Estimates from a network trained on simulations for materials that may not exist

ML-r2SCAN+rVV10 run on a-NaGaGeOx (Na:Ga:Ge = 69:25:6) (remark: a learned potential made the glass) finished: Young's modulus E = 50.3 GPa
ML-r2SCAN run on K in Pd at 700 K finished: ΔG_seg at grain boundaries = -0.94 eV
ML-r2SCAN with HSE06's shift run on amorphous Ga28Te34Se38 (remark: a learned potential made the glass; this method failed a lab check) finished: estimated Tauc gap energy ET = 0.94 eV
ML-r2SCAN run on LiCaVO4 (Cmcm), (100) surface finished: surface energy σ = 0.71 J/m2
ML-HSE06 run on CaBa(PO4)F (C2/c) finished: high-frequency dielectric constant = 2.66
ML-r2SCAN run on crystalline IrW on amorphous ZrO2 (remark: a learned potential made the glass) finished: unrelaxed work of adhesion = 3.13 J/m2
ML-r2SCAN+rVV10 run on orthorhombic ScSi (111) deposited on hexagonal AlN (101̄0) (remark: this method failed a lab check) finished: work per unit area to separate the interface into two free surfaces = 1.91 J/m2
ML-PBE0 run on NaMgLaF6 (P-6) finished: estimated bandgap energy = 10.12 eV
ML-r2SCAN+U+rVV10 run on Cl₅CoCs₃ (111̄) surface (Cc), from the bulk band edges finished: ionization potential = 6.15 eV
ML-r2SCAN+rVV10 run on NbTe₃ (P2₁/m) (remark: without LO-TO splitting) finished: highest Γ-point phonon frequency = 232 cm-1
ML-r2SCAN+rVV10 with HSE06 band edges run on trigonal Ba₃MgNb₂O₉ (101̄2) deposited on cubic MgO (100) finished: valence band offset of Ba₃MgNb₂O₉ with respect to MgO = -0.65 eV
ML-r2SCAN run on Mo–Fe–B metallic glass (33 at.% Mo, 27 at.% Fe and 40 at.% B) (remark: a learned potential made the glass; the modulus is about 15% above a fully relaxed glass's) finished: Young's modulus E = 240 GPa
ML-r2SCAN on a learned potential's paths run on Ga₂GeNi₃ (Pnma), vacancy-mediated germanium self-diffusion, path: the easiest finished: migration barrier Em = 1.32 eV
ML-r2SCAN run on LaTaO3(TeO3) (P-1), neutral O vacancy, O-rich finished: ΔEf = 3.47 eV
ML-r2SCAN run on TiO2 (P41212), neutral O vacancy, O-rich finished: ΔEf = 5.43 eV
ML-r2SCAN+rVV10 run on trigonal Sb₂Te (0001) deposited on cubic HgPo (110) (remark: this method failed a lab check) finished: work per unit area to separate the interface into two free surfaces = 0.51 J/m2
ML-r2SCAN+rVV10 run on CdGe₂P₂ (P2) finished: estimated bandgap energy = 0.53 eV
ML-r2SCAN run on CdIn₅Mg₄ (001) surface (P4/mmm) finished: electron work function = 4.02 eV
ML-HSE06 run on barium hydride chloride (P4/nmm) finished: high-frequency dielectric constant = 3.33
ML-r2SCAN+rVV10 run on CsMnO4 (I41/a) finished: formation enthalpy = -1.60 eV atom⁻¹
ML-HSE06 run on MgGaRhO4 (P4122) finished: estimated bandgap energy = 3.54 eV
ML-r2SCAN run on Co₃S₂Se₂ (P4₁) finished: bulk modulus = 82 GPa
ML-r2SCAN+rVV10 run on Li2TiI2Cl4 (C2/m) finished: estimated bandgap energy = 1.22 eV
ML-r2SCAN run on BaO₂Ti₄ (0001) surface (P6₃/mmc) finished: surface energy σ = 0.74 J/m2
ML-r2SCAN run on PdPt3Mg4 (P4/mmm) finished: formation enthalpy = -0.88 eV atom⁻¹
ML-HSE06 run on Br₁₀Cs₄F₃Hf₃I₅K₂ (P2₁/c) finished: estimated bandgap energy = 3.94 eV
ML-r2SCAN+rVV10 run on Pb (111) in contact with Zr-terminated SrZrO₃ (101) (remark: this method failed a lab check) finished: reversible work per unit area to separate the interface into two free surfaces = 0.58 J/m2
ML-r2SCAN run on CaRh₅ (213̄1) surface (P6/mmm) finished: DFT-r2SCAN CO adsorption energy = -2.65 eV
ML-r2SCAN run on In₂MgY₃ (0001) surface (P3̄m1) finished: surface energy σ = 1.11 J/m2
ML-r2SCAN run on a-SiO₂/a-HfO₂ heterostructure with a ternary oxide interlayer of 75 cation% Nb and 25 cation% Nd (remark: a learned potential made the glass; this method failed a lab check; the HfO2 is largely crystalline) finished: ΔVth = -0.239 V
ML-r2SCAN+rVV10 with HSE06 band edges run on silver selenogallate (I4̄2d), selenium vacancy (VSe) (remark: further charges may be stable) finished: trap level Et − Ev (0/-) = 1.15 eV
ML-r2SCAN run on Ba₄Cu₂S₁₀Sb₂Te₇ (C2/m) finished: effective mass of holes = 1.14 m₀